Machine-learning estimates (not simulated directly):

We ran ML-HSE06+D3 on Ni₇BaSe₁₆O₄₀ (P1̄, #2) and found that its estimated band gap is 4.12 eV. We ran ML-HSE06 hybrid DFT on RhNiTe (Pnma, #62) and found that its estimated band gap is 0.00 eV. We ran ML-HSE06 hybrid DFT on IrSrGe₂ (Cmcm, #63) and found that its estimated band gap is 0.00 eV. We ran ML-HSE06 hybrid DFT on TiGa4SbO9F3 (P-1) and found that its estimated band gap is 4.46 eV. We ran ML-HSE06 hybrid DFT on TlLiPo (P4/nmm, #129) and found that its estimated band gap is 1.10 eV. When Cs2La2PaSe6 (C2/m) is calculated with ML-DD-r²SCANH with spin-orbit coupling, the estimated band gap is 2.55 eV. We ran ML-HSE06 hybrid DFT on SrMgSc4Se8 (Pmma) and found that its estimated band gap is 1.65 eV. When MgEu₂H₆ (P3̄m1, #164) is calculated with ML-HSE06 hybrid DFT, the estimated band gap is 1.37 eV. We ran ML-DD-RSH-CAM with spin-orbit coupling on Pd2AuF11 (Ibam) and found that its estimated band gap is 5.03 eV. We ran ML-HSEsol on MgSe₂ (Pnnm, #58) and found that its estimated band gap is 2.08 eV. When Pb₂Ti₅ZrCa₅O₁₉ (Pm, #6) is calculated with ML-HSE06 hybrid DFT, the estimated band gap is 3.38 eV. When MnLi₂F₆ (R3, #146) is calculated with ML-HSE06 hybrid DFT, the estimated band gap is 5.20 eV. We ran an ML model of an optimally tuned hybrid on C12H18Cd3N12O2S4 (P-1) and found that its estimated band gap is 6.28 eV. We ran ML-HSE06 hybrid DFT on Ga₆MgCa₅ (Immm, #71) and found that its estimated band gap is 0.00 eV. When Bi₄Ni₂Ga₉Mn (Pmmn, #59) is calculated with ML-HSE06 hybrid DFT, the estimated band gap is 0.00 eV. When WMn₄O₁₁ (P2₁/m, #11) is calculated with ML-HSE06 hybrid DFT, the estimated band gap is 2.44 eV. When Cu₃TbS₃ (P4̄3n, #218) is calculated with ML-HSE06 hybrid DFT (remark: 4f levels left out), the estimated band gap is 2.31 eV. We ran ML-DD-r²SCANH with spin-orbit coupling on Sn₂TeO₅ (C2/c, #15) and found that its estimated band gap is 3.31 eV. When Zn₄OF₆ (P6₃mc, #186) is calculated with ML-HSE06 hybrid DFT, the estimated band gap is 4.58 eV. When BiLaAs₆S₁₂ (I2₁2₁2₁, #24) is calculated with ML-HSE06 hybrid DFT, the estimated band gap is 2.16 eV. We ran ML-HSE06 hybrid DFT on Au6H5BrN2 (P21/c) and found that its estimated band gap is 1.08 eV. We ran ML-HSE06 hybrid DFT on Mo₂NpZn₂O₁₀ (P1̄, #2) and found that its estimated band gap is 3.15 eV. When C₂₄H₂₈F₁₀As₂O₆ (P1̄, #2) is calculated with ML-HSE06 hybrid DFT, the estimated band gap is 4.94 eV. We ran ML-GW (G₀W₀@r²SCAN) on In₃Mg₆Ba₂Sb₃O₂₀ (C2/m, #12) and found that its estimated band gap is 4.94 eV. When Be₂SiSe₄ (I4̄, #82) is calculated with ML-HSE06 hybrid DFT, the estimated band gap is 2.70 eV. When C18H22Cl2O10 (P-1) is calculated with ML-HSE06 hybrid DFT, the estimated band gap is 4.21 eV. We ran ML-HSE06 hybrid DFT on Mg₄OSb₂ (Fd3̄m, #227) and found that its estimated band gap is 0.52 eV. When RhCuV₃Ti₃S₂ (P3m1, #156) is calculated with ML-HSE06 hybrid DFT, the estimated band gap is 0.00 eV. We ran ML-HSE06 hybrid DFT on CuAlSi2P4 (Pmn21) and found that its estimated band gap is 1.42 eV. We ran ML-HSE06 hybrid DFT on Ni₃Mn₂MoP₆O₂₄ (P1, #1) and found that its estimated band gap is 0.71 eV. When Pr2O2(CN2) (Cmce) is calculated with ML-DD-r²SCANH with spin-orbit coupling (remark: 4f levels left out), the estimated band gap is 5.73 eV. We ran ML-HSE06 with spin-orbit coupling on La₂Pt (Pa3̄, #205) and found that its estimated band gap is 0.00 eV.